Formula; Theory; Remark; Young's modulus [GPa]
Hf₀.₆₂Ta₀.₃₄Al₀.₀₄O₂.₁₅ glass; ML-r2SCAN+rVV10; a learned potential made the glass; 130
Nb₀.₂Ge₀.₀₈Se₀.₇₂ glass; ML-r2SCAN+rVV10; a learned potential made the glass; 21
zirconium hafnium bismuth oxynitride glass (Hf/(Zr+Hf+Bi) = 0.25, Bi/(Zr+Hf+Bi) = 0.14, N/(N+O) = 0.49); ML-r2SCAN+rVV10; a learned potential made the glass; 136
amorphous La57Si33Ca10 oxide; ML-r2SCAN+rVV10; a learned potential made the glass; 77
Sr₀.₈₁Ti₀.₁₉O₁.₁₉ glass; ML-r2SCAN+rVV10; a learned potential made the glass; 57
amorphous In69Si27Ge4 oxide; ML-r2SCAN+rVV10; a learned potential made the glass; 94
amorphous In59Ga32Ge9 oxide; ML-r2SCAN+rVV10; a learned potential made the glass; 107
Ta₀.₅₂Ca₀.₂₄H₀.₂₄ glass (3.063 g/cm3); ML-r2SCAN+rVV10; a learned potential made the glass; 125
Al₀.₄₁Zn₀.₃₇Si₀.₂₂O₁.₄₃ glass; ML-r2SCAN+rVV10; a learned potential made the glass; 102
amorphous Zn59Fe25In16 oxide; ML-r2SCAN+rVV10; a learned potential made the glass; 96
Ti₀.₅₉Al₀.₄₁O₁.₇₉ glass; ML-r2SCAN+rVV10; a learned potential made the glass; 140
amorphous Ge42Te39S19; ML-r2SCAN+rVV10; a learned potential made the glass; 26
non-crystalline Ti₀.₆₇Ta₀.₁Si₀.₂₃; ML-r2SCAN; "a learned potential made the glass; the modulus is about 15% above a fully relaxed glass's"; 138
non-crystalline Fe₀.₆Co₀.₂₉Y₀.₁₁; ML-r2SCAN; "a learned potential made the glass; the modulus is about 15% above a fully relaxed glass's"; 118
Si₀.₈₅Al₀.₁Mg₀.₀₅O₁.₉ glass; ML-r2SCAN+rVV10; a learned potential made the glass; 72
amorphous Si65Nb35 oxynitride with 47% N; ML-r2SCAN+rVV10; a learned potential made the glass; 130
amorphous As27Se51Te22; ML-r2SCAN+rVV10; a learned potential made the glass; 16
Hf₀.₃₂Sn₀.₀₉Se₀.₅₉ glass; ML-r2SCAN+rVV10; a learned potential made the glass; 49
Ta₀.₆₉Y₀.₂₂Ti₀.₀₉O₂.₂₃ glass; ML-r2SCAN+rVV10; a learned potential made the glass; 98
Mg₀.₂Ge₀.₂₁Te₀.₅₉ glass; ML-r2SCAN+rVV10; a learned potential made the glass; 28
amorphous Ge40Sb27Se33; ML-r2SCAN+rVV10; a learned potential made the glass; 35
amorphous Hf70Si15La15 oxide; ML-r2SCAN+rVV10; a learned potential made the glass; 121
Ga₀.₄₂In₀.₃₁Sn₀.₂Zn₀.₀₇O₁.₅₆ glass; ML-r2SCAN+rVV10; a learned potential made the glass; 116
Ti₀.₄₂P₀.₃₃Ge₀.₁₅Sn₀.₁O₂.₁₇ glass; ML-r2SCAN+rVV10; a learned potential made the glass; 72